Compound & Symmetry & Functional & Shear modulus [GPa] \\
\hline
Ti$_{3}$AsN$_{3}$ & P$\bar{3}$1m & ML-r2SCAN & 79 \\
Mn$_{4}$Si$_{3}$ & Cmcm & ML-PBEsol & 120 \\